Estimated by a model fitted to DFT

- MoP2 (111)/YPd3 (110): ML-r²SCAN+rVV10 W_sep 2.9 J/m2
- PdGe (111)/GaSe (0001) [P63/mmc]: ML-r²SCAN+rVV10 (remark: this method failed a lab check: work of separation) W_sep 0.65 J/m2
- Ta5N6 (0001)/TaB2 (0001): ML-r²SCAN+rVV10 W_sep 3.55 J/m2
- NiAl (111)/WC (10-10): ML-r²SCAN+rVV10 W_sep 4.31 J/m2
- AlTi4N3 (0001)/PbSe (111): ML-r²SCAN+rVV10 (remark: this method failed a lab check: work of separation) W_sep 2.51 J/m2
- PbF2 (111)/ThS2 (001): ML-r²SCAN+rVV10 W_sep 1.11 J/m2
- W5Si3 (100)/CaSe (100): ML-r²SCAN+rVV10 (remark: this method failed a lab check: work of separation) W_sep 1.23 J/m2
- Ta3AlC2 (0001)/YGe3 (010): ML-r²SCAN+rVV10 W_sep 4.48 J/m2
- Pm-3m SrHg(100) on Fm-3m ThSe(100): ML-r²SCAN+rVV10 W_sep 0.9 J/m2
- interface between Al3Sc (111) and orthorhombic perovskite-structured LaInO3 (001): ML-r²SCAN+rVV10 (remark: this method failed a lab check: a work of adhesion's change between two substrates) W_sep 2.16 J/m2
- CoSn (10-10)/SiO2 (101) [I-42d]: ML-r²SCAN+rVV10 (remark: this method failed a lab check: work of separation) W_sep 1.91 J/m2
- Ta3AlC2 (0001)/Ir2P (110): ML-r²SCAN+rVV10 W_sep 5.45 J/m2
- PtCoO2 (0001)/NdSb (100): ML-r²SCAN+rVV10 W_sep 3.76 J/m2
- RbLuSe2 (11-20)/GaS (0001): ML-r²SCAN+rVV10 W_sep 0.25 J/m2
- CuAl2 (101)/TiAl (001): ML-r²SCAN+rVV10 W_sep 3.89 J/m2
- Nb2Se (100)/TiAl (001): ML-r²SCAN+rVV10 W_sep 3.28 J/m2
- CoSi2 (111)/ZrN (100): ML-r²SCAN+rVV10 W_sep 2.34 J/m2
- BaPd (010)/PdCoO2 (01-12): ML-r²SCAN+rVV10 W_sep 1.51 J/m2
- LaCuOSe (102)/Sr2TiO4 (001): ML-r²SCAN+rVV10 W_sep 0.96 J/m2
- Co2AlSi2 (11-20)/Nb4AlC3 (0001): ML-r²SCAN+rVV10 W_sep 4.29 J/m2
- RuO2 (110)/CuMnAs (100): ML-r²SCAN+rVV10 W_sep 2.62 J/m2
- Cu3Au(111) on LiYF4(112) (scheelite structure): ML-r²SCAN+rVV10 (remark: this method failed a lab check: a work of adhesion's change between two substrates) W_sep 0.42 J/m2
- SrHg (110)/HfSi2 (021): ML-r²SCAN+rVV10 W_sep 1.73 J/m2
- Bi (01-12)/Au (100): ML-r²SCAN+rVV10 W_sep 1.6 J/m2
- Cu (111)/BaGeO3 (001): ML-r²SCAN+rVV10 (remark: this method failed a lab check: work of separation) W_sep 0.7 J/m2
- Pt (110)/NbAs (001): ML-r²SCAN+rVV10 W_sep 5.28 J/m2
- Fdd2 Y3Ge5(001) on Fm-3m MgO(100): ML-r²SCAN+rVV10 (remark: this method failed a lab check: work of separation) W_sep 0.72 J/m2
- P3221 SiO2(10-11) on F-43m CuI(110): ML-r²SCAN+rVV10 W_sep 0.76 J/m2
- I4/mcm Cr5B3(112) on I41/amd YSi2(001): ML-r²SCAN+rVV10 W_sep 3.61 J/m2
- ErAs (100)/LaInO3 (100): ML-r²SCAN+rVV10 (remark: this method failed a lab check: work of separation) W_sep 1.19 J/m2
- CuAu3 (111)/MgI2 (0001): ML-r²SCAN+rVV10 (remark: this method failed a lab check: work of separation) W_sep 0.36 J/m2
- P-4m2 Si3Ge(112) [diamond structure (110)] on R3m RbIO3(11-20): ML-r²SCAN+rVV10 W_sep 1.3 J/m2